# Values estimated by a neural network

Calculations on CdBrCl [Pnma] with ML-DFT (r2SCAN) yield a static dielectric constant of 8.4. With ML-DFT (r2SCAN), we obtain for NaMg2TcN4 [Pmn21] a static dielectric constant of 9.2. With ML-DFT (r2SCAN), we obtain for BaMg2(AsO4)2 [R-3] a static dielectric constant of 10.0. Calculations on BaYCuSe3 [Cmcm] with ML-r2SCAN+rVV10 yield a static dielectric constant of 14.5. Calculations on K2TeO4 [P2_1/c] with ML-DFT (r2SCAN) yield a static dielectric constant of 7.3. Calculations on HfSnO4 [I-4m2] with ML-DFT (r2SCAN) yield a static dielectric constant of 11.3. With ML-r2SCANh, we obtain for RbBaHgSb [P2/c] a static dielectric constant of 17.5. Calculations on Sr4RuBr7O23 [P1] with ML-r2SCAN and HSE06 yield a static dielectric constant of 7.4. With ML-DFT (r2SCAN), we obtain for Zn2SnS4 [I-4] a static dielectric constant of 9.2. Calculations on ScNbInGaF11 [P-1] with ML-r2SCAN and r2SCAN+rVV10 yield a static dielectric constant of 9.6. With ML-hybrid DFT (HSE06), we obtain for Bi4Pb4BrO8F3 [Cc] a static dielectric constant of 38.5. Calculations on SbO2(OH) [P2_1/c] with ML-DFT (r2SCAN) yield a static dielectric constant of 8.1. Calculations on CuSiO3 [C2/c] with ML-r2SCANh yield a static dielectric constant of 6.49. With ML-DFT (r2SCAN), we obtain for ordered Na0.5Li0.5VO3 [Cc] a static dielectric constant of 9.6. With ML-DFT (r2SCAN), we obtain for BiNbO4 [Imm2] a static dielectric constant of 56.8. Calculations on Ca2AlO3F [P4/nmm] with ML-DFT (r2SCAN) yield a static dielectric constant of 14.2. Calculations on Li3MnO4 [Pnma] with ML-r2SCAN+U and HSE06 yield a static dielectric constant of 7.0. With ML-DFT (r2SCAN), we obtain for KAcGa6Ge6PdO24 [C2/m] a static dielectric constant of 9.6. Calculations on SnAl3AsSe4 [R3m] with ML-r2SCAN+rVV10 yield a static dielectric constant of 9.5. Calculations on Gd2Fe5Sn3F30 [Pm] with ML-PBEsol+U yield a static dielectric constant of 7.6. With ML-r2SCAN and HSE06, we obtain for double perovskite Ba2HoSbO6 a static dielectric constant of 20.8. Calculations on AlVO4 [R3c] with ML-DFT (r2SCAN) yield a static dielectric constant of 6.41. With ML-r2SCAN+rVV10, we obtain for BiInTe2 [P3m1] a static dielectric constant of 77. Calculations on Y2ScAl3S9 [Fdd2] with ML-DFT (r2SCAN) yield a static dielectric constant of 11.6.